Co₆Mg₂B in Fm3̄m
functional: ML-r²SCAN
logarithmic volume derivative of the magnetic moment: 0.9

Bi₁₅Ni₂Ca₄P₂ in P6₃22
functional: ML-r²SCAN
logarithmic volume derivative of the magnetic moment: 4.2

Ir₂In₂O₇ in P321
functional: ML-r²SCAN
logarithmic volume derivative of the magnetic moment: 0.6

Co₂NiF₆ in P2₁/m
functional: ML-r2SCAN+U
logarithmic volume derivative of the magnetic moment: 0.0

K4Mn3CoAgF17 in P-1
functional: ML-r2SCAN+U
logarithmic volume derivative of the magnetic moment: 0.0

Cr2TiTeO8 in P21/m
functional: ML-r2SCAN+U
logarithmic volume derivative of the magnetic moment: 0.2

ScSb₄Ni in P4/mmm
functional: ML-r²SCAN
logarithmic volume derivative of the magnetic moment: 3.5

PtFeLaSi₂ in I4̄m2
functional: ML-r²SCAN
logarithmic volume derivative of the magnetic moment: 1.2

TmFe4Sc8 in P31m
functional: ML-r²SCAN
remark: 4f moments left out
logarithmic volume derivative of the magnetic moment: 1.5

Fe2W3O4F13 in Cm
functional: ML-r2SCAN+U+rVV10
logarithmic volume derivative of the magnetic moment: 0.0

Pt₃NiLa₂Si₄ in P4̄m2
functional: ML-r²SCAN
logarithmic volume derivative of the magnetic moment: 3.0

CrPtSb in Pnma
functional: ML-r²SCAN
logarithmic volume derivative of the magnetic moment: 0.5

SrFe2Nb2(AsO4)6 in R3
functional: ML-r2SCAN+U
logarithmic volume derivative of the magnetic moment: 0.0

Ni₅Cr₂NdGe₄O₂₀ in P1
functional: ML-r2SCAN+U
remark: 4f moments left out
logarithmic volume derivative of the magnetic moment: 0.4

YCoAl2 in I4/mmm
functional: ML-r²SCAN
logarithmic volume derivative of the magnetic moment: 3.7

Tc4Os4CN in P3m1
functional: ML-r²SCAN
logarithmic volume derivative of the magnetic moment: 7.3

SnAuCoLu₂ in P4/mmm
functional: ML-r²SCAN
logarithmic volume derivative of the magnetic moment: 2.2

AlMoTi₆ in P4/mmm
functional: ML-r²SCAN
logarithmic volume derivative of the magnetic moment: 3.9

V3Ti2Au in F-43m
functional: ML-r²SCAN
logarithmic volume derivative of the magnetic moment: 6.1

CaFeMo3F20 in P-1
functional: ML-r2SCAN+U
logarithmic volume derivative of the magnetic moment: 0.0

VHfS₄ in C2/m
functional: ML-r2SCAN+rVV10
logarithmic volume derivative of the magnetic moment: 0.3

Sn₂MnSr₃O₉ in P3̄m1
functional: ML-r2SCAN+U
logarithmic volume derivative of the magnetic moment: 0.5

AgCoY in Pnma
functional: ML-r²SCAN
logarithmic volume derivative of the magnetic moment: 1.0

Mn₃FeAs₄O₁₆ in Pm
functional: ML-r2SCAN+U
logarithmic volume derivative of the magnetic moment: 0.1